Neither calculated nor measured, every value below is a machine-learned model's estimate of what the named method would find. Some random noise has been added.

Result for a substitutional Br impurity at the As site paired with a substitutional S impurity at the As site in CuAu-I ordered In0.5Ga0.5As (chemically ordered alloy), surrogate HSE06 level, binding energy of the complex (neutral pair from neutral constituents, positive if bound): 0.25 eV.
The value we adopt for the surrogate HSE06 binding energy of the complex (neutral defects, positive if bound) of the tellurium-nickel pair (Te_O–Ni_i) in rock-salt MgO is 0.9 eV.
We report the surrogate HSE06 binding energy (positive if they attract) (between neutral defects) for a defect pair of Cd at the Si position and interstitial Ti in 4H-SiC (P6_3mc) as 3.69 eV.
With surrogate HSE06, the pair binding energy (> 0 is attractive) for neutral defects for a Sc_Cu-Co_i pair in Cu2O (cuprous oxide) (Pn-3m, No. 224) is about 1.2 eV.
For 1L WS2 containing one Te atom in place of a host S atom and an adsorbed W atom as nearest neighbours, we find the surrogate HSE06 binding energy (separated minus paired, all defects neutral) to be about 0.6 eV.
In this work, the pair binding energy for neutral pair from neutral constituents (> 0 is attractive) for the C-Na pair (C(Zn)–Na(i)) in cubic zinc telluride (ZnTe) (#216) at the surrogate HSE06 level is about 0.8 eV.
